Estimated by a model fitted to DFT

Compound	Theory	Remark	Result
Hf5Ge3 (10-10) [P6_3/mcm]/V2GaC (0001) [P6_3/mmc] interface	estimated r2SCAN+rVV10	-	work of separation (WoS) 4.64 J/m^2
Sb2Te3 (0001) [R-3m]/MgCl2 (0001) [P-3m1] interface	estimated r2SCAN+rVV10	-	work of separation (WoS) 0.19 J/m^2
Al(001) on TaN(11−20) (ε-TaN structure)	estimated r2SCAN+rVV10	this method has passed no lab check, and failed one on pairs that react	interfacial cleavage energy 2.12 J/m^2
P-3m1 HfTe2(0001) on F-43m BeTe(110)	estimated r2SCAN+rVV10	this method failed a lab check: work of separation	work of separation (WoS) 0.19 J/m^2
R-3m Bi3Se4(0001) on Fm-3m Cu(100)	estimated r2SCAN+rVV10	-	work of separation (WoS) 1.67 J/m^2
Fd-3m YRh2(110) on I41md NbAs(001)	estimated r2SCAN+rVV10	-	work of separation (WoS) 4.18 J/m^2
NaCl (110) [Fm-3m]/Gd3BiO3 (001) [C2/m] interface	estimated r2SCAN+rVV10	-	work of separation (WoS) 0.62 J/m^2
ZnO2H2 (010) [P2_12_12_1]/Ba2PCl (0001) [R-3m] interface	estimated r2SCAN+rVV10	-	work of separation (WoS) 0.89 J/m^2
ZrNi3 (0001) [P6_3/mmc]/PbSe (100) [Fm-3m] interface	estimated r2SCAN+rVV10	this method failed a lab check: work of separation	work of separation (WoS) 1.85 J/m^2
Al6Ge5 (10-11) [R-3c]/ScAlN2 (100) [Pmc2_1] [wurtzite (11-20)] interface	estimated r2SCAN+rVV10	-	work of separation (WoS) 2.12 J/m^2
P6/mmm TaB2(10-11) on P6222 NbGe2(10-10)	estimated r2SCAN+rVV10	-	work of separation (WoS) 2.54 J/m^2
TmAu (110) [Pm-3m]/HoHg (100) [Pm-3m] interface	estimated r2SCAN+rVV10	-	work of separation (WoS) 2.32 J/m^2
GaAs (100) [F-43m]/AgAlS2 (101) [I-42d] interface	estimated r2SCAN+rVV10	-	work of separation (WoS) 0.97 J/m^2
Fm-3m VH2(110) on R-3c AlF3(10-14)	estimated r2SCAN+rVV10	this method failed a lab check: work of separation	work of separation (WoS) 0.84 J/m^2
Ca2Si (001) [Pnma]/Cs2P3 (100) [Fmmm] interface	estimated r2SCAN+rVV10	-	work of separation (WoS) 0.57 J/m^2
P-31c Ti3O(0001) on Cmcm TlI(010)	estimated r2SCAN+rVV10	this method failed a lab check: work of separation	work of separation (WoS) 1.42 J/m^2
Ir (111) [Fm-3m]/NdCd (111) [Pm-3m] interface	estimated r2SCAN+rVV10	-	work of separation (WoS) 3.82 J/m^2
film of La (001) on CaF2 (110)	estimated r2SCAN+rVV10	this method failed a lab check: a work of adhesion's change between two substrates	interfacial cleavage energy 0.62 J/m^2
P63mc Ru7B3(10-10) on P4/nmm SmSF(001)	estimated r2SCAN+rVV10	this method failed a lab check: work of separation	work of separation (WoS) 1.96 J/m^2
Pm-3m HoTl(110) on I4/mcm Mo2B(001)	estimated r2SCAN+rVV10	-	work of separation (WoS) 3.3 J/m^2
TiSe (10-10) [P6_3/mmc]/CrO2 (101) [P4_2/mnm] interface	estimated r2SCAN+rVV10	-	work of separation (WoS) 1.36 J/m^2
HfSiS (001) [P4/nmm]/CuI (110) [F-43m] interface	estimated r2SCAN+rVV10	this method failed a lab check: work of separation	work of separation (WoS) 0.25 J/m^2
Pnma Cr3C2(100) on P4/nmm AgLaOS(001)	estimated r2SCAN+rVV10	this method failed a lab check: work of separation	work of separation (WoS) 2.33 J/m^2
film of Rh (001) on HfSi (111)	estimated r2SCAN+rVV10	this method has passed no lab check, and failed one on pairs that react	interfacial cleavage energy 5.12 J/m^2